Sc5ClSe5 (C2/m) by ML-DFT-r2SCAN => visible light transmittance of a 10 nm film 81 %
NbCr₂ (Fd-3m, no. 227) by ML-DFT-r2SCAN => visible light transmittance of a 10 nm film 9 %
HfTiCu2Ge4 (P4mm) by ML-DFT-r2SCAN => visible light transmittance of a 10 nm film 19 %
Ga₄BiN (I4mm, no. 107) by ML-DFT-r2SCAN => visible light transmittance of a 10 nm film 16 %
VMnAu₂ (P4/mmm, no. 123) by ML-DFT-r2SCAN => visible light transmittance of a 10 nm film 23 %
CaAu₂InAg (P4/nmm, no. 129) by ML-DFT-r2SCAN => visible light transmittance of a 10 nm film 39 %
Co₅Os₆Pt (Immm, no. 71) by ML-DFT-r2SCAN => visible light transmittance of a 10 nm film 10 %
Sc₂RuSn (P4/mmm, no. 123) by ML-DFT-r2SCAN => visible light transmittance of a 10 nm film 21 %